Ba3Ag2S4 (C2/m) was studied in ML-hybrid DFT (HSE06), where its high-frequency dielectric constant ε_∞ equals 5.35.

BaNi3As2 (C2/m) was studied in ML-DFT (r2SCAN), where its electrical resistivity at 300 K equals 66 μΩ·cm.

Within ML-r2SCAN+rVV10 with HSE06 band edges, Amm2 BaTiO3(010) on P-4m2 InGaAs2(100) [zincblende (110)], fit 2 is found to have a valence-band edge of BaTiO3 above that of InGaAs2 of -3.46 eV.

ZrCrMn (Amm2) was studied in ML-DFT (r2SCAN), where its modulus of elasticity in shear equals 65 GPa.

Within ML-r2SCAN+rVV10 with HSE06 band edges, Fm-3m triiron aluminide (110) on Fm-3m rubidium oxide (110), fit 3 (remark: this method failed a lab check) is found to have a barrier height Φ_Bn of 0.70 eV.

crystalline W3TaN4 on amorphous HfSiO4 was studied in ML-DFT (r2SCAN) (remark: a learned potential made the glass; this method failed a lab check), where its metal gate effective work function equals 5.13 eV.

Cu3CoCr8Se16 (P-4m2) was studied in ML-DFT (r2SCAN), where its estimated bandgap energy equals 0.00 eV.

Hf4NbMg3 (P4/mmm) was studied in ML-DFT (r2SCAN), where its plasma energy equals 3.31 eV.